Estimated by a model fitted to DFT

ML-r2SCAN+rVV10 predicts that BaO<sub>2</sub>(110) covered by W<sub>2</sub>C(010) (remark: this method failed a lab check: work of separation) has a work of separation W<sub>sep</sub> of 3.04 J m-2.